Surrogate-model predictions

Formula & Theory & Remark & Density [g/cm³] \\
\hline
amorphous Ta$_{2}$O$_{5}$-HfO$_{2}$-Y$_{2}$O$_{3}$-TiO$_{2}$ (molar ratio 32.8:34.3:16.4:16.4) & ML-r2SCAN+rVV10 & a learned potential made the glass & 7.4 \\
amorphous W60Zn40 & ML-r2SCAN & a learned potential made the glass & 14.9 \\
amorphous Al32Cu31Y22Hf15 oxide & ML-r2SCAN+rVV10 & a learned potential made the glass & 5.6 \\
amorphous SrO-Al$_{2}$O$_{3}$-P$_{2}$O$_{5}$ (molar ratio 63:28.1:8.9) & ML-r2SCAN+rVV10 & a learned potential made the glass & 3.7 \\
amorphous Ta52La48 & ML-r2SCAN & a learned potential made the glass & 10.0 \\
amorphous Si84B9Ni7 oxynitride with 6% N & ML-r2SCAN+rVV10 & a learned potential made the glass & 2.3 \\
amorphous Si70Ba22Y8 oxide & ML-r2SCAN+rVV10 & a learned potential made the glass & 3.4 \\
amorphous Te$_{64}$Ge$_{18}$Ag$_{18}$ & ML-r2SCAN+rVV10 & a learned potential made the glass & 6.2 \\
amorphous WO$_{3}$-In$_{2}$O$_{3}$-ZnO (molar ratio 77:14.9:8) & ML-r2SCAN+rVV10 & a learned potential made the glass & 5.9 \\
amorphous Co22B18Ni60 & ML-r2SCAN & a learned potential made the glass & 8.5 \\
amorphous Si$_{0.92}$P$_{0.08}$O$_{0.39}$N$_{1.1}$ & ML-r2SCAN+rVV10 & a learned potential made the glass & 2.9 \\
amorphous SnO$_{2}$-La$_{2}$O$_{3}$ (molar ratio 87:13) & ML-r2SCAN+rVV10 & a learned potential made the glass & 6.5 \\